Q: What does ML-HSE06 on a learned potential's paths give for interstitial selenium (Se_i) diffusion in Ba3In2Se6 (barium indium selenide) (I4/mmm) (ion charge: -2, path: the easiest)?
A: The Em is 0.48 eV.